Approximate values: calculated results with some random noise added.

Note that the approximate HSE06 binding energy (positive if they attract) (between neutral defects) for Si on Ga's site next to interstitial H in beta-Ga2O3 (C2/m) is about 0.15 eV.
Q: What is the approximate HSE06 binding energy (positive if they attract) (between neutral defects) for the lanthanum–yttrium complex (La_Hf–Y_Hf) in monoclinic HfO2 (P21/c) (remark: the host may rearrange around La_Hf–Y_Hf(0))? A: about 1.5 eV.
Q: What is the approximate r²SCAN unrelaxed work of separation for crystalline Mo3TiC4 on amorphous zirconia, interfacial oxygen 7 nm⁻² (remark: a learned potential made the glass)? A: 2.9 J/m².
Based on approximate HSE06, the migration barrier (along [0 0 1]) for Ag_i diffusion in α-quartz SiO2 (1+ charge state) is estimated at 0.2 eV.
With exchange and correlation described by approximate r²SCAN+rVV10 with HSE06 band edges, the conduction offset (film less substrate) for an indium monoselenide (0001) (P63/mmc)/molybdenum disulfide (0001) (R3m) heterostructure is about -0.5 eV.
Evaluating the upper bound on the migration barrier (in all three dimensions) for Mo_i diffusion in corundum Al2O3 (2+ charge state, unpaired electrons: 2) (remark: 1 of the search's elastic bands or relaxations gave no result, which could hide a lower path) with approximate r²SCAN gives about 4.04 eV.
Here the segregation energy (from the interior of Si) for a substitutional N impurity (Ge or Si site) at the Si0.5Ge0.5-on-Si(111) interface (1.95×10¹⁴ per cm²) (remark: another sort of site lies lower; the alloy is an ordered stand-in) is given by approximate HSE06 as about -0.2 eV.
The predicted segregation energy (from the interior of GaAs) for substitutional Cd on the Ga or In site at the In0.5Ga0.5P/GaAs(001) heterointerface (1.56×10¹⁴ per cm²), using approximate HSE06, is -0.09 eV.
With exchange and correlation described by approximate r²SCAN, the lowest energy found relative to the nearest pair (charge 0, 3.85 Å apart) for Ca on Al's site next to Ge on Al's site in α-Al2O3 (R-3c) is about 0.38 eV.
Q: What is the approximate HSE06 binding energy (positive if they attract) (Fermi level at mid-gap) for the aluminum–aluminum complex (Al_Ge–Al_Ge) in alpha-quartz GeO2 (P3121)? A: about -0.50 eV.
In the approximate r²SCAN description of F on O's site next to F on O's site in rutile SnO2 (P42/mnm), the lowest energy found relative to the nearest pair (charge +2, 4.71 Å apart) is about -0.18 eV.
For the transition level above valence band (+2/+1) for a substitutional oxygen impurity at the carbon site in zinc-blende SiC, the approximate r²SCAN value is about 0.97 eV.
Note that the approximate r²SCAN migration barrier (in all three dimensions) for In migration by the vacancy mechanism in Rh (Fm-3m, fcc, on Rh's site, paired with a vacancy of Rh) is 1.93 eV.
